Surrogate-model predictions

With ML-r2SCAN+rVV10, we obtain for CaSHI (P2₁/m) a Young's modulus E of 22.3 GPa.
With ML-r²SCAN, we obtain for Rh₇Pt₂₀MoCuSc₇ (P2₁/c) a Young's modulus E of 251 GPa.
With ML-r2SCAN+rVV10, we obtain for GaPb₂SbS₅ (Cmc2₁) a Young's modulus E of 45.9 GPa.
With ML-r²SCAN, we obtain for Pu2Ni2In (P4/mbm) a Young's modulus E of 92 GPa.